Estimated by a model fitted to DFT

- wurtzite gallium mononitride, K on the Ga site neighboring S on the N site (K<sub>Ga</sub>–S<sub>N</sub>): ML-estimated HSE06 hybrid DFT association energy for neutral pair from neutral constituents (positive if bound) 2.95 eV
- bixbyite diindium trioxide [Ia-3], S on the O site neighboring interstitial vanadium: ML-predicted HSE06 hybrid DFT association energy for S<sub>O</sub>[4+] + vanadium<sub>i</sub>[3+] ⇌ (S<sub>O</sub>-vanadium<sub>i</sub>)[7+] (positive if bound) -2.76 eV
- wurtzite ZnO [P63mc], interstitial Cu next to interstitial Zn: estimated HSE06 hybrid DFT association energy for Cu<sub>i</sub>[+] + Zn<sub>i</sub>[2+] + 2 e⁻ ⇌ (Cu<sub>i</sub>-Zn<sub>i</sub>)[+] (positive if bound) -0.19 eV
- BN [F-43m], Zr on B's site next to interstitial Cl: ML-estimated HSE06 hybrid DFT association energy for Fermi energy at the valence band edge (positive if bound) -0.04 eV
- zinc-blende InP [F-43m], Cl on P's site next to Ga on In's site: ML-HSE06 hybrid DFT association energy for neutral pair from neutral constituents (positive if bound) 0.33 eV
- anatase TiO2 [I41/amd], Ca on Ti's site next to interstitial Cr: ML-estimated HSE06 hybrid DFT association energy for Ca<sub>Ti</sub>[0] + Cr<sub>i</sub>[4+] ⇌ (Ca<sub>Ti</sub>-Cr<sub>i</sub>)[4+] (positive if bound) 1.17 eV
- α-quartz silicon(IV) oxide, P on the O site neighboring interstitial N (P<sub>O</sub>–N<sub>i</sub>): ML-estimated HSE06 hybrid DFT association energy for P<sub>O</sub>[+] + N<sub>i</sub>[0] ⇌ (P<sub>O</sub>-N<sub>i</sub>)[+] (positive if bound) 3.29 eV
- 2H-moly disulfide, P on the S site neighboring Sc on the Mo site (P<sub>S</sub>–Sc<sub>Mo</sub>): ML-HSE06 hybrid DFT association energy for P<sub>S</sub>[-] + Sc<sub>Mo</sub>[-] ⇌ (P<sub>S</sub>-Sc<sub>Mo</sub>)[2-] (positive if bound) -0.48 eV
- α-Al2O3 [R-3c], As on O's site next to interstitial O: surrogate HSE06 hybrid DFT association energy for Fermi energy at mid-gap (positive if bound) 1.47 eV
- wurtzite aluminium nitride [P6<sub>3</sub>mc], Ca on the Al site neighboring In on the Al site (Ca<sub>Al</sub>–In<sub>Al</sub>): ML-predicted HSE06 hybrid DFT association energy for Ca<sub>Al</sub>[-] + In<sub>Al</sub>[0] ⇌ (Ca<sub>Al</sub>-In<sub>Al</sub>)[-] (positive if bound) -0.1 eV
- 2H-tungsten(IV) selenide, Al on the W site neighboring the W vacancy (Al<sub>W</sub>–V<sub>W</sub>): surrogate HSE06 hybrid DFT association energy for Al<sub>W</sub>[2-] + V<sub>W</sub>[-] ⇌ (Al<sub>W</sub>-V<sub>W</sub>)[3-] (positive if bound) 0.54 eV
- cubic yttrium sesquioxide [Ia-3], C on the Y site neighboring Cl on the O site (C<sub>Y</sub>–Cl<sub>O</sub>): estimated HSE06 hybrid DFT association energy for C<sub>Y</sub>[3-] + Cl<sub>O</sub>[0] ⇌ (C<sub>Y</sub>-Cl<sub>O</sub>)[3-] (positive if bound) 3.13 eV